Formula & Symmetry & Method & Plasma frequency ω$_{p}$ [eV] \\
\hline
Sc2Fe3Ga & R-3m & ML-DFT-r2SCAN & 2.72 \\
Ba$_{2}$NiRh$_{3}$Sn$_{4}$ & P-4m2 & ML-DFT-r2SCAN & 3.68 \\